orthorhombic CaMgSc₄S₈ (P2₁2₁2₁) | ML-r2SCAN meta-GGA (remark: without LO-TO splitting) | ω_max(Γ): 389 1/cm